{"formula": "Mg8Ti10SiGeO32(10-1) surface", "sg": "Cm, #8", "xc": "ML-DFT (r2SCAN)", "γ_surf [J m-2]": 1.14}